Estimates, from a fitted model

# ML-estimated lattice thermal conductivity [W/(m K)]; ML-estimated Debye temperature Θ_D [K]; ML-estimated volume modulus [GPa]; ML-estimated shear modulus [gigapascals]; ML-estimated fusion temperature [kelvin]
MoGa₃Sr₉P₁₁ = 1.53, 302, 53, 30.2, 1600
YGeRu₂ = 7.0, 365, 172, 80, 2000
bismuth phosphide = 3.56, 184, 43.8, 22.7, 770
BaLi₂Te₂ = 2.12, 214, 29.5, 19.3, 1400
TaCuBiO = 2.74, 175, 102, 30.8, 1300
TlO = 2.51, 164, 59, 18.6, 970
ScSbAu (F-43m) = 3.78, 238, 88, 37.1, 1500
CaS2O5 = 2.11, 297, 24.8, 13.3, 760
SrAg2Te2 = 0.61, 161, 42.4, 14.6, 1300
SnGeN₂ = 13.9, 426, 111, 76, 1300
RuPdBi₆ = 0.80, 125, 57, 16.5, 740
Sc₃GeSbTe₇ (P-3m1) = 0.92, 201, 37.5, 21.9, 1200
Zn₀.₂₁Cd₀.₇₉Se = 4.42, 196, 55, 17.5, 1500
RuGe₀.₁₉Bi₂Te₀.₈₁ = 0.77, 166, 64, 26.5, 1000
MnCuTeO = 2.71, 205, 62, 19.8, 1100
Ta0.81CoSb0.94Bi0.06 = 2.91, 326, 151, 74, 1600
TbCrSb₆ = 1.31, 213, 62, 30.1, 1100
Nd₀.₈₃₃La₀.₀₁₇Fe₄Sb₁₂ = 1.22, 303, 90, 57, 1200
Nd₀.₈₅Os₂.₈Ir₁.₂Sb₁₂ = 1.62, 256, 107, 56, 1500
PtGdSb₂ = 1.88, 203, 91, 33.9, 1600
Ba₀.₈₂₈Sr₀.₀₉₂Fe₄Sb₁₂.₀₄ = 1.85, 293, 89, 53, 1200
Nb₀.₈₂Cr₀.₁₈C = 48.4, 742, 297, 189, 3100
Ag₃GeAs₇ = 0.99, 236, 63, 27.4, 870
InAlS₃ (P6₁) = 2.78, 268, 36.5, 19.2, 1300